Estimates, from a fitted model

Columns: ML-estimated band gap [eV]; ML-estimated bulk modulus [gigapascals]; ML-estimated enthalpy of formation from the elements [eV/atom]
CaCrI₀.₀₄O₃.₉₆ = 2.63 87 -2.4
Cu₀.₁₁Cd₀.₈₉O = 2.21 137 -1.2
La₀.₆₇Y₀.₃₃H₃ = 2.13 70 -0.61
BBr₂Mg₂RbS₃ = 5.00 17.5 -1.5
Sb₂S₁.₈₆Se₁.₁₄ = 1.37 28.3 -0.28
Rb0.06Cs0.94ZnF3 = 7.67 44.1 -2.9
Li₂Na₂GeSe₄ = 2.51 25.3 -1.1
V₂GdSbO₈ = 2.12 110 -2.6
Ge₂HN₃ = 3.90 104 -0.28
LaZn2.3Cd0.7As3 = 0.34 63 -0.64
ZrLi₂S₃ = 2.57 46.2 -1.7
Ga₅Zn₄CsS₁₂ = 3.40 41.5 -1.0
Sn₀.₉₉SePb₀.₀₁ = 0.86 33.3 -0.45
Sm₁.₉₅Ce₀.₀₅S₃ = 2.48 84 -2.4
InAs₀.₄₈Sb₀.₅₂ = 0.12 53 -0.20
SrLi₄Fe₂Se₆ = 1.00 33.9 -1.1
BeGeO₂ = 3.61 66 -2.1
Tl₁.₉Li₀.₁S = 1.11 18.7 -0.37
Ba₃Sm₂V₄S₁₆ = 1.65 34.9 -1.6
Mo₀.₁W₀.₉S₁.₄₄Se₀.₅₆ = 1.91 58 -0.8
Tb₀.₁₇Ni₀.₈₃CoO₃ = 0.38 208 -1.4
In₂Ir₄EuGe₂Si₂ (space group I-42m, tetragonal) = 0.31 150 -0.63
Sr3S3ClO8 = 5.40 53 -2.4
Sr₆Ge₅Se₂S₁₄ = 2.76 41.8 -1.4
TcCsO₄ = 3.77 16.9 -1.8
C₂₄H₂₆N₂O₂Te₂ = 2.25 9.6 0.01
RuZnSO₆ = 1.95 72 -1.5
LiY₀.₉Al₀.₁SiS₄ = 3.57 49.1 -1.6
Li₀.₅Zn₀.₅₉Ge₁.₄₁Ga₀.₅N₃ = 3.34 152 -0.50
SrCr2SeO9 = 2.07 44.1 -1.8
Sn₀.₃Al₀.₇O₂ = 5.41 221 -2.7
La₁.₇₅Ti₀.₂₅O₂.₂₈N₀.₆₆ = 2.57 125 -3.2